Estimated by a model fitted to DFT

ErMg(110)/Na(100) interface by ML-r2SCAN+rVV10 → ideal work of separation (W_sep) 0.8 J/m2
P-6m2 NbN(10-12) on Fm-3m PbS(100) by ML-r2SCAN+rVV10 (remark: this method failed a lab check: work of separation) → ideal work of separation (W_sep) 2.8 J/m2
Ta₂N(11-2-1)/ThTe(111) interface by ML-r2SCAN+rVV10 → ideal work of separation (W_sep) 2.3 J/m2
CoAl(110)/MnP-structured NiSi(111) interface by ML-r2SCAN+rVV10 (remark: this method has passed no lab check, and failed one on pairs that react) → separation work 3.6 J/m2